Estimates, from a fitted model

For each compound: ML-estimated band gap [eV]; ML-estimated bulk modulus B [GPa]; ML-estimated heat conductivity [W/m·K]
Cu₁.₇Zn₀.₃Ta₄O₁₁ 2.65 196 2.79
CsGeLa₃O₇ 4.90 92 1.41
BiGe0.08Mn0.92VO5 1.88 58 1.57
In₀.₁Al₀.₉As₀.₂₂P₀.₇₈ 2.26 81 13.2
Li3NbAs6Br4O11 2.75 20.5 1.43
CrCuGeSe₄ 0.79 55 1.11
Nd₂Cu₀.₁Ni₀.₉O₄ 2.82 143 2.98
Zn₀.₉₇Bi₀.₀₃O 3.14 138 16.4
Hg6Te4HI4Cl 1.87 20.8 0.333
rhombohedral As₄CdIn₄Se (R3m) 0.48 57 4.74
LiO₆ScTe₂ 4.20 47.0 1.56
tetragonal BrCaO₂Sb (I4/mmm) 3.56 41.9 1.56
tetragonal Cl₂Cs₂F₂Pb (I4/mmm) 4.17 18.9 0.58
GeHgSrTe₄ 1.02 26.9 0.52
CaSnC2 1.76 60 16.3
CdGeSe₃ 2.02 36.6 1.04
Zn0.21Mg0.79WO4 4.08 154 3.28
B₁₆Ba₃Na₂O₂₈ 4.85 42.3 2.72
Ga₀.₁Cu₀.₄₂Bi₁.₉Se₃ 0.71 39.2 0.66
orthorhombic B₄Sb₀.₇₅As₀.₂₅F₉ (Pnma) 5.08 9.5 1.76
Ca₂MoO₇S 4.21 58 2.12
Nb₁.₂₅Ta₀.₇₅Cu₃O₈ 2.38 87 2.28
InGe₃Te₅.₉AsSe₀.₁ 0.62 32.3 0.73
Co₂O₃Sc₂Se₂ 1.39 90 3.25
CuFOSr 2.87 78 2.33
Cd₃As₁.₄P₀.₆ 0.18 58 1.56
Ba₀.₆₂Sr₀.₃₈Si₂ 1.22 41.6 13.8
HC₄SF₃ 3.69 9.5 1.93
Bi₂Pt₂S₀.₀₂O₆.₉₈ 1.26 181 4.54
Lu₁₀O₂₃Si₄ 6.42 126 3.60
H₃KO₆Te₂ 4.14 23.8 1.20
In₀.₉₁Ga₀.₂As₀.₈P₀.₀₉ 0.58 61 3.00